- Ca2Ir3PdAs4 (P-4m2): ML-DFT-r2SCAN bare plasma frequency ωpl 3.79 eV